Estimated by a model fitted to DFT

hexagonal BaAgP(0001) on rhombohedral InSe(0001); ML-predicted r²SCAN+rVV10; ideal work of separation (W$_{sep}$) 0.45 J/m^2
anti-ThCr2Si2-type La$_{2}$BiO$_{2}$(101) on cubic Ge(110); ML-predicted r²SCAN+rVV10 (remark: this method failed a lab check: work of separation); ideal work of separation (W$_{sep}$) 1.29 J/m^2
Fd-3m YRh2(110) on Fm-3m Ir(100); ML-predicted r²SCAN+rVV10; ideal work of separation (W$_{sep}$) 4.49 J/m^2
orthorhombic BiF$_{3}$(100) on cubic Ar(111); ML-predicted r²SCAN+rVV10; ideal work of separation (W$_{sep}$) 0.18 J/m^2
tetragonal Sn(110) on cubic RbCl(100); ML-predicted r²SCAN+rVV10 (remark: this method failed a lab check: work of separation); ideal work of separation (W$_{sep}$) 0.22 J/m^2
Nb-terminated Nb$_{2}$AlC(0001)/Ta(110) interface; ML-predicted r²SCAN+rVV10 (remark: this method has passed no lab check, and failed one on pairs that react); separation work 5.45 J/m^2
Pd$_{2}$Si(11−21)/La(111) interface; ML-predicted r²SCAN+rVV10 (remark: this method has passed no lab check, and failed one on pairs that react); separation work 2.87 J/m^2
Pm-3m TmMg(100) on P63/mmc Ti2AlN(0001); ML-predicted r²SCAN+rVV10; ideal work of separation (W$_{sep}$) 3.08 J/m^2